{"formula": "amorphous Sb35Al11Te54", "xc": "ML-r²SCAN with HSE06's shift", "remark": "a learned potential made the glass; this method failed a lab check", "estimated E_Tauc [eV]": 0.78}
{"formula": "1L GaS contacted by V (110)", "xc": "ML-r²SCAN+rVV10 with HSE06 band edges", "remark": "this method failed a lab check", "electron barrier height [eV]": 1.46}
{"formula": "Na3InAs2", "sg": "#14", "case": "(001) facet, from the bulk band edges", "xc": "ML-HSE06", "ionization potential (IP) [eV]": 3.31}
{"formula": "TaVCoPt", "sg": "P3m1", "xc": "ML-r2SCAN", "modulus of rigidity (G) [GPa]": 86}